Every entry in this file is a machine-learned estimate of what the listed functional would return, not a calculated or measured result. Some random noise has been added.

When an extra Pt atom between lattice sites directly beside the Sr_Ge substitutional defect in SiGe, ordered as zinc blende (the real alloy is random) is treated with ML-HSE06, the neutral binding energy (referenced to the two isolated neutral defects, positive if pairing is favoured) is about 2.8 eV.
ML-HSE06 association energy (energy released on pairing, with all species neutral) for a defect pair in SiGe (F-43m) with one Hf atom in place of a host Ge atom next to As substituting for Ge: about 1.0 eV.
With ML-HSE06, the sequential binding energy (energy with which the preformed neutral cluster holds one further neutral interstitial) for an extra Mn atom between lattice sites added to a cluster of four S substituted next to a vacancy in germanium is about 2.2 eV.
For the NiAl(110)/Ta2C(01-12) (anti-CdI2 structure) junction incorporating 1.3e15 atoms/cm² of Mg (remark: this method has passed no lab check, and failed one on pairs that react), the work of separation expected from ML-r2SCAN+rVV10 is 2.1 J/m².
ML-r2SCAN predicts the dopant segregation energy (positive if the dopant prefers the semiconductor interior to every interface site) for the Au interstitial at the CoSi/Si(110) interface (remark: an idealized interface) to be -2.94 eV.
Our ML-HSE06 estimate of the defect binding energy (pair and separate parts all uncharged, positive means bound) for the nearest-neighbour pair of In substituting for W and interstitial Al in bulk 2H-WSe2 is about 1.5 eV.
The ML-HSE06 result for the binding energy (separated minus paired, all defects neutral) of SiGe, ordered as zinc blende (the real alloy is random) containing an extra Cr atom between lattice sites and one Au atom in place of a host Ge atom as nearest neighbours is about 1.5 eV.
Property: relaxed separation work (lower of the values for leaving the impurity on the film or on the substrate); system: a layer of Ca(111) on a substrate of TiN(110) (rock salt structure) with F at a dose of 4.0e14 cm^-2 sandwiched between them (remark: not checked against measurements); ML-r2SCAN value: 2.3 J/m².
Within ML-r2SCAN, the dopant segregation energy for the Ti interstitial in the interfacial region of Hf/Ge(001) (remark: an idealized interface) comes to about -3.6 eV.
For a system consisting of the V_Si defect and the W-on-Si substitution in adjacent positions in the SiGe, ordered as zinc blende (the real alloy is random) lattice, the ML-HSE06 binding energy (separated minus paired, all defects neutral) is 2.6 eV.
We consider the Bi_O substitutional defect adjacent to an extra Ru atom between lattice sites in SnO2 (P42/mnm) (remark: all defects neutral), for which the ML-HSE06 defect-defect binding energy is 0.9 eV.
ML-HSE06 binding energy (neutral pair relative to its separate neutral parts, positive if bound) for Ni on the In sublattice adjacent to Co at an interstitial site in InP (F-43m): about 0.78 eV.
Entry for a single Ag interstitial with a single Mn interstitial as its nearest neighbour in TiO2 (P42/mnm): ML-HSE06 neutral-pair binding energy (positive when the pair is more stable than its separate neutral parts) = 0.4 eV.
Within ML-HSE06, the binding energy (cost of moving the two defects far apart, all species neutral) for Sc at an interstitial site directly beside a single F interstitial in rhombohedral LaAlO3 comes to 4.9 eV.
